# Approximate values from a learned model for real and hypothetical materials

With ML-r2SCAN, we obtain for Rh6ZnAl3Gd [Fd-3m] an estimated bandgap of 0.00 eV.